1. KCu2O2I (P21/m, No. 11): ML-r2SCAN+rVV10 bulk modulus 33.2 GPa